# Surrogate-model predictions for possibly hypothetical materials (not calculations)

monoclinic SmTa3GaWN9 (space group P2/c) (absolute temperature 300 K) was studied in ML-r2SCAN meta-GGA, where its four-phonon percentage of the total scattering rate of heat-carrying phonons equals 8.3.
Ba4BeZnSb2N2 (space group P21/m) was studied in ML-r²SCAN+rVV10, where its estimated minimum direct energy gap equals 0.74 eV.
Within ML-r²SCAN shifted to the HSE06 gap, monoclinic ZnF2 (space group P21/c) is found to have a linear absorption coefficient (direct transitions, 589 nm) of 0.0 per μm.
tetragonal Nb3Be (space group P4/mmm) was studied in ML-r2SCAN meta-GGA, where its magnetic moment equals 0.000 μB per atom.
Within ML-r2SCAN meta-GGA, Ni5AlSb (space group P4/mmm) is found to have an unscreened Drude plasma frequency ħω_p of 2.76 eV.
Sc-site Cr (CrSc) in orthorhombic BaAgScTe2Se (space group Cmcm) was studied in ML-DD-RSH-CAM (remark: further charges may be stable), where its (0/-1) CTL below the CBM equals 0.74 eV.
rhombohedral CaSr(CO3)2 (space group R-3) (absolute temperature 300 K) was studied in ML-r2SCAN meta-GGA, where its median phonon group velocity (heat-carrying modes) equals 2.78 km/s.
Within ML-r2SCAN meta-GGA, orthorhombic La3Tl5 (space group Cmcm) is found to have an ε2^inter(3 eV) of 11.7.